Estimates from a network trained on simulations for materials that may not exist:

ML-r²SCAN gives intermetallic Nb2MoIn (space group I4/mmm) a lowest principal unscreened plasma frequency of 3.50 eV.

ML-r²SCAN gives Y3ZrPt8 (space group R3m) a lowest principal unscreened plasma frequency of 2.94 eV.

ML-r²SCAN gives intermetallic ZrTi3Pt2 (space group P4mm) a lowest principal unscreened plasma frequency of 3.60 eV.

ML-r²SCAN gives intermetallic DyOs2Cu2 (space group I4/mmm) a lowest principal unscreened plasma frequency of 2.75 eV.

ML-r²SCAN gives LaAu6Al2 (space group P-3m1) a lowest principal unscreened plasma frequency of 4.38 eV.

ML-r²SCAN gives platinum copper silicide (Pt2CuSi4) (space group R-3m) a lowest principal unscreened plasma frequency of 4.43 eV.

ML-r²SCAN predicts that intermetallic Sr7Ca4MgIr4 (space group P4mm) has a lowest principal unscreened plasma frequency of 2.14 eV.

ML-r²SCAN predicts that NbRuRhCu (space group Pmmm) has a lowest principal unscreened plasma frequency of 3.95 eV.

ML-r²SCAN predicts that Hf2SbN2 (space group Fddd) has a lowest principal unscreened plasma frequency of 0.91 eV.

ML-r²SCAN predicts that intermetallic Ba3Pd2Cu (space group Pnma) has a lowest principal unscreened plasma frequency of 1.53 eV.

ML-r²SCAN predicts that Sr2Mg4GeSn3 (space group R3m) has a lowest principal unscreened plasma frequency of 0.69 eV.

ML-r²SCAN gives Hf2Zr4Sc6NiMo (space group F-43m) a lowest principal unscreened plasma frequency of 1.65 eV.

ML-r²SCAN predicts that intermetallic Zr2MoAl (space group P4/mmm) has a lowest principal unscreened plasma frequency of 3.55 eV.

ML-r²SCAN gives intermetallic Ti3Rh12Sn (space group P4/mmm) a lowest principal unscreened plasma frequency of 3.87 eV.

ML-r²SCAN gives calcium cobalt germanide (CaCo2Ge2) (space group I4/mmm) a lowest principal unscreened plasma frequency of 3.37 eV.

ML-r²SCAN gives Ti4CFe (space group P2/m) a lowest principal unscreened plasma frequency of 2.08 eV.

ML-r²SCAN gives silver vanadium silicide (Ag3VSi) (space group Cmcm) a lowest principal unscreened plasma frequency of 2.33 eV.

ML-r²SCAN predicts that yttrium copper silicide (YCuSi3) (space group P2/m) has a lowest principal unscreened plasma frequency of 2.21 eV.

ML-r²SCAN gives intermetallic CuAg4Mg4 (space group I4/mmm) a lowest principal unscreened plasma frequency of 7.83 eV.

ML-r²SCAN gives intermetallic Ta4Mn3Ga12Rh2 (space group P4/mmm) a lowest principal unscreened plasma frequency of 2.23 eV.

ML-r²SCAN gives intermetallic CeAgIn (space group Imm2) a lowest principal unscreened plasma frequency of 1.89 eV.

ML-r²SCAN predicts that hafnium cobalt silicide (Hf3CoSi3) (space group C2/m) has a lowest principal unscreened plasma frequency of 1.92 eV.

ML-r²SCAN gives intermetallic In2Ag3Bi3Pd9 (space group C2/m) a lowest principal unscreened plasma frequency of 3.20 eV.

ML-r²SCAN predicts that Sr3Sn3Ag (space group Cmcm) has a lowest principal unscreened plasma frequency of 1.17 eV.